1. CaK3Te7Y3 in R3m: ML-r²SCAN and r²SCAN+rVV10 εs 12
2. Ba2Ga3Mg4O12Tm in P-1: ML-r²SCAN εs 13
3. O9Ta3Y in P21: ML-r²SCANh εs 40
4. La2O4Te in C2: ML-r²SCAN εs 17
5. B2BaO4 in Cc: ML-r²SCAN εs 8
6. MgBr2·6H2O in P321: ML-r²SCAN and r²SCAN+rVV10 εs 5.8
7. Ga23Sn2As23 in Pmm2: ML-r²SCAN εs 15
8. BaMnO8Se2 in R-3: ML-r²SCAN+U and HSE06 εs 9
9. Al2CuLiSe4 in I-42m: ML-r²SCAN εs 8
10. ClFeLiO4W in P21/m: ML-r²SCAN+U and HSE06 εs 9
11. O9Sc2W2 in P-1: ML-r²SCANh εs 22
12. PH2F3 in Cmc21: ML-r²SCAN and r²SCAN+rVV10 εs 3.7
13. LiAlTe2 in I-42d: ML-HSE εs 8
14. BaFeKLi2O18Si4Ti3 in P1: ML-r²SCAN+U, with HSE06's ε∞ εs 12
15. CaGa2O4 in P-6: ML-r²SCAN εs 12
16. LaAl3O6 in C2: ML-r²SCAN εs 12
17. Fe2Ti8O19 in P-1: ML-r²SCAN+U and HSE06 εs 66
18. LiZrRhGe in F-43m: ML-r²SCAN εs 29
19. CrInH8C8O8 in P-1: ML-HSE εs 4.6
20. V3(BO3)2 in Pnnm: ML-r²SCAN+U and HSE06 εs 7
21. ordered Cs0.8K1.2Ca2NClF2 in R-3m: ML-r²SCAN εs 12
22. AgScSi2O6 in C2/c: ML-r²SCAN εs 10
23. Ga2In11S17Sc in P21/m: ML-r²SCAN and r²SCAN+rVV10 εs 21
24. ordered GeSe0.5S0.5 in P-42m: ML-r²SCAN and r²SCAN+rVV10 εs 19